Machine-learning estimates, not calculations

Calculations on a cubic ThN(111)/hexagonal TiB2(10-12) junction with ML-predicted r²SCAN+rVV10 yield an interfacial work of separation of 3.37 J/m^2.
Calculations on Ni(111) on a MoC(10−10) substrate with ML-predicted r²SCAN+rVV10 (remark: this method has passed no lab check, and failed one on pairs that react) yield an interfacial work of separation of 4.78 J/m^2.
Calculations on a cubic BaSnO3(110)/orthorhombic Ag2SeO4(011) junction with ML-predicted r²SCAN+rVV10 yield an interfacial work of separation of 1.46 J/m^2.
Calculations on an orthorhombic Ir2Si(100)/hexagonal Ru(10-11) junction with ML-predicted r²SCAN+rVV10 yield an interfacial work of separation of 4.84 J/m^2.
With ML-predicted r²SCAN+rVV10, we obtain for a rhombohedral TlErS2(0001)/β-ZrMo2O8(20-1) junction an interfacial work of separation of 0.34 J/m^2.
With ML-predicted r²SCAN+rVV10, we obtain for a tetragonal AgAlSe2(101)/tetragonal MgSiAs2(101) junction an interfacial work of separation of 0.97 J/m^2.
Calculations on a cubic TaC(100)/hexagonal Re(0001) junction with ML-predicted r²SCAN+rVV10 yield an interfacial work of separation of 3.64 J/m^2.
Calculations on a C49 ZrSi2(010)/Pu2C3-type Y2C3(100) junction with ML-predicted r²SCAN+rVV10 yield an interfacial work of separation of 2.94 J/m^2.
With ML-predicted r²SCAN+rVV10, we obtain for a tetragonal TmOI(001)/rhombohedral BiFeO3(11-20) junction an interfacial work of separation of 0.33 J/m^2.
Calculations on Im-3m W(110) on I-42d AgInTe2(110) with ML-predicted r²SCAN+rVV10 (remark: this method failed a lab check: work of separation) yield an interfacial work of separation of 2.12 J/m^2.
With ML-predicted r²SCAN+rVV10, we obtain for an ε-Ni3N(10-11)/hexagonal YSi2(10-10) junction an interfacial work of separation of 4.28 J/m^2.
Calculations on a rhombohedral MoB2(10-11)/monoclinic Ni3Sn4(20-1) junction with ML-predicted r²SCAN+rVV10 yield an interfacial work of separation of 3.19 J/m^2.